Estimates from a network trained on simulations for real and hypothetical materials (not calculations).

| Formula | Symmetry | System | Functional | Formation energy E_f [eV] |
|---|---|---|---|---|
| AgSbOSe | P4/nmm | neutral oxygen vacancy defect, oxygen chemical potential at its upper limit | ML-DFT (r2SCAN) | 3.2 |